Ba2Sm2O5 in P21/c; ML-HSE06 hybrid DFT (remark: 4f levels left out); predicted band gap 4.54 eV